# ML estimates for known or invented materials (not calculations)

We ran ML-r2SCAN on PuPt2Si2 [P4/nmm, tetragonal] and found that its elastic constant (C44) is 67.7 GPa. When MoP3Pt3W [P3m1, trigonal] is calculated with ML-r2SCAN, the elastic constant (C44) is 78.8 GPa. We ran ML-r2SCAN on Sc7GaP2O6 [P-6m2, hexagonal] and found that its elastic constant (C44) is 53.3 GPa. When La3NiSn7 [Amm2, orthorhombic] is calculated with ML-r2SCAN, the elastic constant (C44) is 37.3 GPa. When Ca3AgAl3Ge2 [P-62m, hexagonal] is calculated with ML-r2SCAN, the elastic constant (C44) is 64.7 GPa. When NiRuGaAl [Pmmm, orthorhombic] is calculated with ML-r2SCAN, the elastic constant (C44) is 125.9 GPa. When Cu2BaGeS4 [Pmn21, orthorhombic] is calculated with ML-r2SCAN, the elastic constant (C44) is 23.3 GPa. We ran ML-r2SCAN on LaY6Ta8BiO32 [C222, orthorhombic] and found that its elastic constant (C44) is 63.9 GPa. When Sr3Ca2As3 [P63/mcm, hexagonal] is calculated with ML-r2SCAN+rVV10, the elastic constant (C44) is 25.9 GPa. We ran ML-r2SCAN on W3Se2S14 [P1, triclinic] and found that its elastic constant (C44) is 12.5 GPa. We ran ML-r2SCAN on TaV2Tc [Cmcm] and found that its elastic constant (C44) is 77.4 GPa. When BaMgGa2Si [Imm2] is calculated with ML-r2SCAN, the elastic constant (C44) is 42.2 GPa. When PrGaF6 [Fm-3m] is calculated with ML-r2SCAN, the elastic constant (C44) is 17.2 GPa. We ran ML-r2SCAN on Pt5AlSb [P4/mmm] and found that its elastic constant (C44) is 85.3 GPa. We ran ML-r2SCAN on Ba2Ir4CuGe3 [P-4m2] and found that its elastic constant (C44) is 54.0 GPa. When Ta6Re5Ge2OsRu [P4/mmm, tetragonal] is calculated with ML-r2SCAN, the elastic constant (C44) is 137.4 GPa.